ML estimates for possibly hypothetical materials:

Calculations on the amorphous SiO$_{2}$/HfO$_{2}$ interface modified by an oxide layer of 75 at.% Po and 25 at.% Ta on a cation basis with ML-r2SCAN (remark: a learned potential made the glass; this method failed a lab check; the HfO2 is largely crystalline) yield a threshold voltage shift of -0.86 V.

With ML-r2SCAN, we obtain for an amorphous SiO$_{2}$/HfO$_{2}$ gate stack with 10.9×10¹⁴ cations/cm² in its 50% Eu–50% Lu oxide dipole layer (remark: a learned potential made the glass; this method failed a lab check; the HfO2 is largely crystalline) a threshold voltage shift of -0.35 V.

Calculations on the amorphous SiO$_{2}$/HfO$_{2}$ interface modified by an oxide layer of 75 at.% Be and 25 at.% In on a cation basis with ML-r2SCAN (remark: a learned potential made the glass; this method failed a lab check; the HfO2 is largely crystalline) yield a threshold voltage shift of 0.06 V.

With ML-r2SCAN, we obtain for the amorphous SiO$_{2}$/HfO$_{2}$ interface modified by an oxide layer of 50 at.% Te and 50 at.% V on a cation basis (remark: a learned potential made the glass; this method failed a lab check; the HfO2 is largely crystalline) a threshold voltage shift of -0.66 V.

Calculations on the amorphous SiO$_{2}$/HfO$_{2}$ interface modified by an oxide layer of 75 at.% Tb and 25 at.% Pb on a cation basis with ML-r2SCAN (remark: a learned potential made the glass; this method failed a lab check; the HfO2 is largely crystalline) yield a threshold voltage shift of -0.57 V.

With ML-r2SCAN, we obtain for the amorphous SiO$_{2}$/HfO$_{2}$ interface modified by an oxide layer of 75 at.% Eu and 25 at.% Y on a cation basis (remark: a learned potential made the glass; this method failed a lab check; the HfO2 is largely crystalline) a threshold voltage shift of -0.40 V.

With ML-r2SCAN, we obtain for the amorphous SiO$_{2}$/HfO$_{2}$ interface modified by an oxide layer of 75 at.% V and 25 at.% In on a cation basis (remark: a learned potential made the glass; this method failed a lab check; the HfO2 is largely crystalline) a threshold voltage shift of -0.18 V.

Calculations on the amorphous SiO$_{2}$/HfO$_{2}$ interface modified by an oxide layer of 75 at.% Zr and 25 at.% Sm on a cation basis with ML-r2SCAN (remark: a learned potential made the glass; this method failed a lab check; the HfO2 is largely crystalline) yield a threshold voltage shift of -0.19 V.

With ML-r2SCAN, we obtain for the amorphous SiO$_{2}$/HfO$_{2}$ interface modified by an oxide layer of 75 at.% Ac and 25 at.% Sr on a cation basis (remark: a learned potential made the glass; this method failed a lab check; the HfO2 is largely crystalline) a threshold voltage shift of -0.76 V.

Calculations on the amorphous SiO$_{2}$/HfO$_{2}$ interface modified by an oxide layer of 75 at.% Pm and 25 at.% Sm on a cation basis with ML-r2SCAN (remark: a learned potential made the glass; this method failed a lab check; the HfO2 is largely crystalline) yield a threshold voltage shift of -0.54 V.

With ML-r2SCAN, we obtain for the amorphous SiO$_{2}$/HfO$_{2}$ interface modified by an oxide layer of 75 at.% Tb and 25 at.% Sc on a cation basis (remark: a learned potential made the glass; this method failed a lab check; the HfO2 is largely crystalline) a threshold voltage shift of -0.36 V.

Calculations on the amorphous SiO$_{2}$/HfO$_{2}$ interface modified by an oxide layer of 75 at.% Be and 25 at.% Ta on a cation basis with ML-r2SCAN (remark: a learned potential made the glass; this method failed a lab check; the HfO2 is largely crystalline) yield a threshold voltage shift of 0.10 V.